CeS2I2 (P-1)
functional: ML-r2SCAN+rVV10
bulk elastic modulus: 16 GPa

CeAg2AuIn (Imm2)
functional: ML-r²SCAN
bulk elastic modulus: 79 GPa

Ba3ZnGa5O10(PO4) (Pmn21)
functional: ML-r²SCAN
bulk elastic modulus: 79 GPa

cubic Na₄Mg₃H₁₀ (P2₁3)
functional: ML-r²SCAN
bulk elastic modulus: 32 GPa

tetragonal CsYbBi₂ (P4/mmm)
functional: ML-r²SCAN
bulk elastic modulus: 25 GPa

monoclinic WRe₂Ba₉ (C2/c)
functional: ML-r2SCAN+rVV10
bulk elastic modulus: 13 GPa

Li2SrSnTe4 (Pnma)
functional: ML-r2SCAN+rVV10
bulk elastic modulus: 26 GPa

triclinic C₁₈H₁₂N₆ZnS₄ (P1̄)
functional: ML-r2SCAN+rVV10
bulk elastic modulus: 13 GPa

orthorhombic Ti₈RuSn₂ (Immm)
functional: ML-r²SCAN
bulk elastic modulus: 120 GPa

GeCOF6 (P1)
functional: ML-r²SCAN
bulk elastic modulus: 12 GPa

hexagonal ScMnAl₂Si₂ (P6₃/mmc)
functional: ML-r²SCAN
bulk elastic modulus: 120 GPa

tetragonal TiFe₄Si₃ (P4/mmm)
functional: ML-r²SCAN
bulk elastic modulus: 265 GPa

orthorhombic CaIn₂ThO₆ (Pmn2₁)
functional: ML-r²SCAN
bulk elastic modulus: 157 GPa

AlCu6Sb5 (P-3m1)
functional: ML-r²SCAN
bulk elastic modulus: 85 GPa

orthorhombic Y₂NiRhGa₄ (Amm2)
functional: ML-r²SCAN
bulk elastic modulus: 104 GPa

tetragonal CaCo₂Ge₂ (P4/mcc)
functional: ML-PBEsol
bulk elastic modulus: 111 GPa